Approximate values: calculated results with some random noise added.

In this work, the segregation energy at the most favorable site for Na in Mo at 550 K at the approximate r²SCAN level is -1.30 eV.
In the approximate r²SCAN description of Rh with Tl in solid solution (500 K), the segregation energy at the most favorable site is -1.4 eV.
Density functional theory with approximate r²SCAN puts the segregation energy at the most favorable site for Rh with W in solid solution (600 K) at about -0.41 eV.
For Ta in Mo at 650 K, we find the approximate r²SCAN segregation energy at the most favorable site to be about -0.1 eV.
[approximate r²SCAN] The segregation energy at the most favorable site for Ta with Ti in solid solution (900 K) is -0.63 eV.
We report the approximate r²SCAN segregation energy at the most favorable site for Pt with Au in solid solution (500 K) as about -0.25 eV.
Applied to Ti with W in solid solution (650 K), approximate r²SCAN gives the segregation energy at the most favorable site as about -0.6 eV.
The approximate r²SCAN data give the segregation energy at the most favorable site for Cu with S in solid solution (800 K) as about -1.48 eV.
Modelling Au with Y in solid solution (900 K) with approximate r²SCAN, one finds that the segregation energy at the most favorable site is -0.27 eV.
Entry for Ta with Pd in solid solution (600 K): approximate r²SCAN segregation energy at the most favorable site = -0.2 eV.
With exchange and correlation described by approximate r²SCAN, the segregation energy at the most favorable site for Pd with Mo in solid solution (500 K) is -0.2 eV.
Modelling Au with Te in solid solution (700 K) with approximate r²SCAN, one finds that the segregation energy at the most favorable site is about -0.8 eV.
If you need the segregation energy at the most favorable site for Y in Ta at 400 K, approximate r²SCAN gives about -1.51 eV.
Within the approximate r²SCAN approximation, the segregation energy at the most favorable site for K in Al at 850 K takes the value about -2.60 eV.
